At the ML-HSE06 level, a (100)-oriented surface of zinc-blende BSb (from the bulk band edges) shows a VBM depth below vacuum of 4.77 eV.
According to ML-r2SCAN, a (010)-oriented surface of Ba2WO3F4 (Cc) (from the bulk band edges) has a VBM depth below vacuum of 7.53 eV.
According to ML-HSE06, a (11-1)-oriented surface of Zn4MnS5 (Cm) (from the bulk band edges) has a VBM depth below vacuum of 6.68 eV.
At the ML-HSE06 level, a (010)-oriented surface of Y3InN4 (P2/c) (from the bulk band edges) shows a VBM depth below vacuum of 3.93 eV.
According to ML-r2SCAN, the (101) surface of ZrIn7Fe2Ag7O19 (P-1) (from the bulk band edges) has a VBM depth below vacuum of 5.48 eV.
At the ML-r²SCAN+U level, a (001)-oriented surface of ZrMoO5 (C2/c) (from the bulk band edges) shows a VBM depth below vacuum of 8.37 eV.
At the ML-r2SCAN level, the (010) surface of Ba3In(CO3)F7 (Cmcm) (from the bulk band edges) shows a VBM depth below vacuum of 7.02 eV.
According to ML-r2SCAN, the (10-10) surface of CsIrF6 (R-3) (from the bulk band edges) has a VBM depth below vacuum of 6.83 eV.
According to ML-HSE06, the (110) surface of Al2SnTe (I-42d) (from the bulk band edges) has a VBM depth below vacuum of 5.00 eV.
At the ML-r²SCAN+rVV10 level, the (100) surface of CsBaSb (Pnma) (from the bulk band edges) shows a VBM depth below vacuum of 2.12 eV.
At the ML-HSE06 level, a (10-17)-oriented surface of GeP2Se6 (R3) (from the bulk band edges) shows a VBM depth below vacuum of 6.12 eV.
At the ML-r2SCAN level, the (110) surface of NiSi3P4 (Pnnm) (from the bulk band edges) shows a VBM depth below vacuum of 5.10 eV.
At the ML-HSE06 level, a (11-22)-oriented surface of Mg3WP4 (P3m1) (from the bulk band edges) shows a VBM depth below vacuum of 4.80 eV.
According to ML-HSE06, the (11-1) surface of YScSiO5 (C2/c) (from the bulk band edges) has a VBM depth below vacuum of 7.40 eV.
According to ML-HSE06, a (0001)-oriented surface of BaZn(SeO4)2 (R-3) (from the bulk band edges) has a VBM depth below vacuum of 7.20 eV.
According to ML-HSE06, a (121)-oriented surface of Cs3YbBr6 (P4_2/m) (from the bulk band edges) has a VBM depth below vacuum of 7.13 eV.